Estimated by a model fitted to DFT

monoclinic HfO₂ (space group P2₁/c, No. 14), Nb_Hf–W_Hf pair / ML-predicted HSE06 / pair binding energy for (Nb_Hf-W_Hf)⁺ formed from Nb_Hf⁺ + W_Hf⁰ (> 0 is attractive): 0.05 eV